ML-r2SCAN+rVV10 predicts that Nb$_5$Se$_4$(110) (I4/m) on an AlAs(110) (F$\bar{4}$3m) substrate has a minimum atom–atom distance between film and substrate of 2.56 Å. ML-r²SCAN gives triclinic Bi$_2$Sr$_6$O$_{11}$ (P1, no. 1) a Debye temperature θ$_D$ of 351 K.